Surrogate-model predictions for known or invented materials.

the AlSb/Zn0.5625Cd0.4375Se0.9375Te0.0625 heterojunction grown on InAs0.3125P0.6875(110) was studied in ML-HSE06+SOC (remark: this method failed a lab check), where its VBM of AlSb relative to Zn0.5625Cd0.4375Se0.9375Te0.0625 equals 1.32 eV.
the AlxGa1−xAs (x = 0.375)/AlAs1−xPx (x = 0.0625) heterojunction grown on AlAs0.125P0.875(110) was studied in ML-HSE06+SOC (remark: this method failed a lab check), where its VBM of Al0.375Ga0.625As relative to AlAs0.9375P0.0625 equals 0.44 eV.
the Hg0.1875Cd0.0625Mg0.75S0.875Se0.125/Zn0.5625Cd0.1875Mg0.25S0.3125Se0.6875 heterojunction grown on ZnS0.125Se0.875(001) was studied in ML-HSE06+SOC (remark: this method failed a lab check), where its VBM of Hg0.1875Cd0.0625Mg0.75S0.875Se0.125 relative to Zn0.5625Cd0.1875Mg0.25S0.3125Se0.6875 equals -0.59 eV.
the In0.125Al0.0625Ga0.8125As/InAs1−xPx (x = 0.5625) heterojunction grown on InP(001) was studied in ML-HSE06+SOC (remark: this method failed a lab check), where its VBM of In0.125Al0.0625Ga0.8125As relative to InAs0.4375P0.5625 equals 0.26 eV.
the AlAs1−xSbx (x = 0.875)/GaAs1−xSbx (x = 0.9375) heterojunction grown on GaP0.0625Sb0.9375(001) was studied in ML-HSE06+SOC (remark: this method failed a lab check), where its VBM of AlAs0.125Sb0.875 relative to GaAs0.0625Sb0.9375 equals -0.49 eV.
In0.25Ga0.75Sb/In0.5625Al0.4375As on GaAs(110) was studied in ML-HSE06+SOC (remark: this method failed a lab check), where its VBM of In0.25Ga0.75Sb relative to In0.5625Al0.4375As equals 1.29 eV.
the InAs1−xPx (x = 0.3125)/InxGa1−xAs (x = 0.75) heterojunction grown on GaAs(001) was studied in ML-HSE06+SOC (remark: this method failed a lab check), where its VBM of InAs0.6875P0.3125 relative to In0.75Ga0.25As equals -0.08 eV.
Within ML-HSE06+SOC, the HgxCd1−xSe (x = 0.3125)/Hg0.4375Cd0.5625S0.625Se0.375 heterojunction grown on GaSb(001) (remark: this method failed a lab check) is found to have a VBM of Hg0.3125Cd0.6875Se relative to Hg0.4375Cd0.5625S0.625Se0.375 of 0.13 eV.
Within ML-HSE06+SOC, the AlP/Hg0.5Zn0.5S0.9375Se0.0625 heterojunction grown on GaAs(001) (remark: this method failed a lab check) is found to have a VBM of AlP relative to Hg0.5Zn0.5S0.9375Se0.0625 of 0.20 eV.
In0.1875Ga0.8125As0.3125Sb0.6875/Al0.1875Ga0.8125Sb on InP(001) was studied in ML-HSE06+SOC (remark: this method failed a lab check), where its VBM of In0.1875Ga0.8125As0.3125Sb0.6875 relative to Al0.1875Ga0.8125Sb equals -0.11 eV.
Within ML-HSE06+SOC, the InxAl1−xSb (x = 0.875)/InSb heterojunction grown on InAs(001) (remark: this method failed a lab check) is found to have a VBM of In0.875Al0.125Sb relative to InSb of -0.08 eV.
Within ML-HSE06+SOC, the GaAs1−xPx (x = 0.4375)/AlxGa1−xAs (x = 0.0625) heterojunction grown on Al0.5Ga0.5P(001) (remark: this method failed a lab check) is found to have a VBM of GaAs0.5625P0.4375 relative to Al0.0625Ga0.9375As of -0.24 eV.
Within ML-HSE06+SOC, the HgxZn1−xS (x = 0.375)/InxGa1−xAs (x = 0.625) heterojunction grown on GaAs(001) (remark: this method failed a lab check) is found to have a VBM of Hg0.375Zn0.625S relative to In0.625Ga0.375As of -1.23 eV.
Within ML-HSE06+SOC, the Si1−xSnx (x = 0.0625)/Ge1−xSnx (x = 0.03125) heterojunction grown on Ge(001) (remark: this method failed a lab check) is found to have a VBM of Si0.9375Sn0.0625 relative to Ge0.96875Sn0.03125 of -0.52 eV.
Within ML-HSE06+SOC, GaSb/In0.4375Al0.5625As0.75P0.25 on InP(001) (remark: this method failed a lab check) is found to have a VBM of GaSb relative to In0.4375Al0.5625As0.75P0.25 of 1.20 eV.
Within ML-HSE06+SOC, the Hg0.25Cd0.75S0.125Se0.875/CdSe heterojunction grown on ZnTe(110) (remark: this method failed a lab check) is found to have a VBM of Hg0.25Cd0.75S0.125Se0.875 relative to CdSe of 0.11 eV.
In0.5Al0.3125Ga0.1875As/Zn0.1875Mg0.8125Se0.75Te0.25 on Zn0.25Cd0.75Se(001) was studied in ML-HSE06+SOC (remark: this method failed a lab check), where its VBM of In0.5Al0.3125Ga0.1875As relative to Zn0.1875Mg0.8125Se0.75Te0.25 equals 1.00 eV.
Within ML-HSE06+SOC, the InxAl1−xAs (x = 0.3125)/In0.875Ga0.125As0.5625Sb0.4375 heterojunction grown on In0.15Ga0.85As(001) (remark: this method failed a lab check) is found to have a VBM of In0.3125Al0.6875As relative to In0.875Ga0.125As0.5625Sb0.4375 of -1.10 eV.
the GaSb/In0.8125Al0.1875P0.625Sb0.375 heterojunction grown on GaSb(110) was studied in ML-HSE06+SOC (remark: this method failed a lab check), where its VBM of GaSb relative to In0.8125Al0.1875P0.625Sb0.375 equals 0.50 eV.
the GaSb/In0.8125Ga0.1875As0.5P0.5 heterojunction grown on AlAs0.5Sb0.5(001) was studied in ML-HSE06+SOC (remark: this method failed a lab check), where its VBM of GaSb relative to In0.8125Ga0.1875As0.5P0.5 equals 0.98 eV.
the InAs1−xPx (x = 0.8125)/Zn0.1875Mg0.8125S0.625Te0.375 heterojunction grown on InAs(110) was studied in ML-HSE06+SOC (remark: this method failed a lab check), where its VBM of InAs0.1875P0.8125 relative to Zn0.1875Mg0.8125S0.625Te0.375 equals 0.56 eV.
In0.625Al0.25Ga0.125P/Zn0.75Mg0.25S0.75Te0.25 on GaAs(001) was studied in ML-HSE06+SOC (remark: this method failed a lab check), where its VBM of In0.625Al0.25Ga0.125P relative to Zn0.75Mg0.25S0.75Te0.25 equals 0.27 eV.
Within ML-HSE06+SOC, In0.5625Al0.4375As0.5Sb0.5/In0.4375Al0.5625As0.125Sb0.875 on InAs(001) (remark: this method failed a lab check) is found to have a VBM of In0.5625Al0.4375As0.5Sb0.5 relative to In0.4375Al0.5625As0.125Sb0.875 of -0.27 eV.
Within ML-HSE06+SOC, the InxGa1−xN (x = 0.1875)/AlxGa1−xN (x = 0.5625) heterojunction grown on In0.125Ga0.875N(0001) (remark: this method failed a lab check) is found to have a VBM of In0.1875Ga0.8125N relative to Al0.5625Ga0.4375N of 0.40 eV.
ZnSe0.9375Te0.0625/Si0.25Ge0.71875Sn0.03125 on GaAs(110) was studied in ML-HSE06+SOC (remark: this method failed a lab check), where its VBM of ZnSe0.9375Te0.0625 relative to Si0.25Ge0.71875Sn0.03125 equals -1.28 eV.
Within ML-HSE06+SOC, the In0.125Ga0.875As0.0625P0.9375/AlAs1−xPx (x = 0.875) heterojunction grown on AlAs0.875Sb0.125(001) (remark: this method failed a lab check) is found to have a VBM of In0.125Ga0.875As0.0625P0.9375 relative to AlAs0.125P0.875 of 0.52 eV.
the AlxGa1−xAs (x = 0.3125)/Al0.125Ga0.875As0.25P0.75 heterojunction grown on GaP(001) was studied in ML-HSE06+SOC (remark: this method failed a lab check), where its VBM of Al0.3125Ga0.6875As relative to Al0.125Ga0.875As0.25P0.75 equals 0.40 eV.
the InxAl1−xAs (x = 0.3125)/AlP heterojunction grown on In0.375Al0.625As(001) was studied in ML-HSE06+SOC (remark: this method failed a lab check), where its VBM of In0.3125Al0.6875As relative to AlP equals 0.32 eV.
the GaAs1−xSbx (x = 0.5)/AlAs1−xSbx (x = 0.75) heterojunction grown on InP(001) was studied in ML-HSE06+SOC (remark: this method failed a lab check), where its VBM of GaAs0.5Sb0.5 relative to AlAs0.25Sb0.75 equals 0.18 eV.
Within ML-HSE06+SOC, the InxGa1−xAs (x = 0.75)/InxAl1−xAs (x = 0.5) heterojunction grown on InAs(110) (remark: this method failed a lab check) is found to have a VBM of In0.75Ga0.25As relative to In0.5Al0.5As of 0.18 eV.
Within ML-HSE06+SOC, CdS0.5625Se0.4375/Cd0.375Mg0.625Se on In0.32Ga0.68As(110) (remark: this method failed a lab check) is found to have a VBM of CdS0.5625Se0.4375 relative to Cd0.375Mg0.625Se of 0.18 eV.
Within ML-HSE06+SOC, the InAs/InxAl1−xSb (x = 0.4375) heterojunction grown on In0.25Al0.75Sb(110) (remark: this method failed a lab check) is found to have a VBM of InAs relative to In0.4375Al0.5625Sb of -0.31 eV.